La2Pd6H (Fm-3m) by ML-r2SCAN meta-GGA → intraband plasma frequency 3.84 eV